ML-r²SCAN+rVV10 gives amorphous Al43Y20Ba20Fe17 oxide (remark: a learned potential made the glass) a Young's modulus of 82 GPa.
ML-r2SCAN meta-GGA predicts that orthorhombic GdAl<sub>4</sub>P<sub>5</sub> (#44) has an electronic permittivity of 8.
ML-r2SCAN meta-GGA predicts that monoclinic La<sub>3</sub>Y<sub>2</sub>P<sub>25</sub> (#11) (evaluated at temperature T = 300 K) has an isotopically pure lattice thermal conductivity of 1.8 W/(m K).
ML-r2SCAN meta-GGA gives the (10-10) surface of Y3Mn5Co2Si2C3 (P-3) a work function of 3.3 eV.
ML-r2SCAN meta-GGA gives Re3B on ZnS(110) an interface energy of 2.1 J/m².
ML-r²SCAN and r²SCAN+rVV10 predicts that triclinic GeSO<sub>4</sub> (#2) has a static permittivity of 12.
ML-r2SCAN meta-GGA predicts that amorphous Y46Ge35Mo11Sc8 oxide (remark: a learned potential made the glass) has a static dielectric constant of 15.
ML-r²SCAN+rVV10 predicts that the triclinic B<sub>4</sub>H<sub>7</sub>C<sub>9</sub>S<sub>3</sub>O<sub>2</sub>F<sub>9</sub>(132) surface (#2) has a surface energy of 0.1 J/m².